Estimates, from a fitted model

Columns: ML-estimated Vickers hardness H_V [GPa]; ML-estimated enthalpy of formation from the elements [eV/atom]
SrNdAgSe3 is 1.8 -1.71